Predictions of a model fitted to DFT for materials that may not exist

ML-DFT (r2SCAN) predicts that the (112) surface of Y4GeO8 in Pnma (from the bulk band edges) has an ionization energy of 5.99 eV.